crystal, symmetry, system, theory, remark, result
AgMgGaTe₃, Cm, -, ML-r²SCAN+rVV10, -, ΔH_f -0.51 eV atom⁻¹
TiNbAu₄, P4/mmm, -, ML-DFT-r2SCAN, -, estimated band gap E_g 0.00 eV
Zn₇PtCr₈O₁₆, P-1, -, ML-DFT-HSE06, -, estimated band gap E_g 2.07 eV
Ba₃RaBSO₃F₃, P-6, -, ML-DFT-r2SCAN, -, static dielectric constant κ 11.1
monolayer GaTe supported on Zr(0001), -, -, ML-r²SCAN+rVV10, -, W_ad (unrelaxed) 2.22 J m-2
NiIn7Br12, R-3, "(31-42) surface, from the bulk band edges", ML-r²SCAN+rVV10, -, ionization energy 5.44 eV
"Mg-W metallic glass (25 at.% W, balance Mg)", -, -, ML-DFT-r2SCAN, a learned potential made the glass; the modulus is about 15% above a fully relaxed glass's, Young's modulus E 61 GPa
Fr2KErF6, Fm-3m, -, ML-DFT-r2SCAN, -, G 15.9 GPa